Rough figures, taken from calculations and perturbed at random.

Next is Cu3VS4 (110)/cubic LaAlO3 (110), where approximate r2SCAN+rVV10 puts the work of separation W_sep at about 0.9 J/m².
Turning to the monolayer BiOI/Re (0001) interface, the approximate r2SCAN+rVV10 W_ad (unrelaxed) amounts to about 1.08 J/m².
With exchange and correlation described by approximate DFT-HSE06, the pairing energy (energy cost of separating the pair) for Fermi energy at mid-gap for a pair made of an In monovacancy and a S substitutional on As in CuAu-I ordered In0.5Ga0.5As (P-4m2, long-range-ordered alloy) (remark: v_In can rearrange into a lower defect) is 0.39 eV.
When SmRh (110)/ZnTe (110) (remark: this method failed a lab check: a barrier's change between two metals on one substrate; 4f levels left out) is treated with approximate r2SCAN+rVV10 with HSE06 band edges, the p-type Schottky barrier is about 0.90 eV.
The predicted strongest segregation energy for Ta with W in solid solution (500 K), using approximate DFT-r2SCAN, is about 0.17 eV.
Checked the approximate DFT-HSE06 pairing energy (energy cost of separating the pair) for neutral defects for C on O's site next to Sc on Hf's site in HfZrO4 (Pc, an ordered alloy) and got 3.09 eV.
In this work, the (2+/+) defect level below the bottom of the conduction band for a vacancy of Ca next to interstitial F in CaF2 (Fm-3m) (remark: the host may rearrange around v_Ca–F_i(+2); the host may rearrange around v_Ca–F_i(+1)) at the approximate DFT-HSE06 level is about 9.18 eV.
For substitutional B on Si site 1 of plane 4, with 4 Si nearest neighbors, in sample 3 of an amorphous Co0.50Si0.50 contact to Si, the energy change on segregation from the bulk expected from approximate r2SCAN (Ansatz, on VASP's structure, k points: 6) is about -0.30 eV.
If approximate r2SCAN+rVV10 with HSE06 band edges is used for MoSeS/HfS2 bilayer (remark: this method failed a lab check: barrier for holes), the resulting VBO (HfS2 − MoSeS) is about -0.7 eV.
The entry for a pair made of a P substitutional on Si and a C substitutional on Si in beta-Si3N4 (remark: C_Si–P_Si(-5) can rearrange into a lower defect; C_Si–P_Si(-5) has rearranged away from the named sites; the host may rearrange around C_Si–P_Si(-5); C_Si–P_Si(-5) may not be converged; some electrons of C_Si–P_Si(-5) may be the host's own) records the approximate DFT-HSE06 metastable (4-/5-) defect level below the bottom of the conduction band as about 1.0 eV.
Property: metastable (3-/4-) defect level above the top of the valence band; system: a pair made of a Sn substitutional on Hf and a C substitutional on O in m-HfO2 (remark: some electrons of C_O–Sn_Hf(-4) may be the host's own); approximate DFT-HSE06 value: about 5.37 eV.
The approximate DFT-HSE06 pairing energy (energy cost of separating the pair) for Fermi energy at the conduction band edge for a pair made of substitutional S and substitutional Bi in Ge is about 1.15 eV.
The approximate HSE06 with spin–orbit coupling prediction for the CBO (Si0.8125Ge0.1875 − Si0.90625Sn0.09375) of Si0.90625Sn0.09375/Si0.8125Ge0.1875 on Si0.5Ge0.5(001) is 0.0 eV.
